Machine-learning estimates, not calculations

When I4122 CdAs2(100) on P4/nmm AgLaOS(001) is calculated with ML-estimated r2SCAN+rVV10, the interfacial work of separation is 1.2 J/m².

When PtGe2 (101) grown on PrHg (110) is calculated with ML-estimated r2SCAN+rVV10, the interfacial work of separation is 2.3 J/m².

We ran ML-estimated r2SCAN+rVV10 on TiRe (110) grown on NaMgF3 (010) (remark: this method failed a lab check: work of separation) and found that its interfacial work of separation is 0.9 J/m².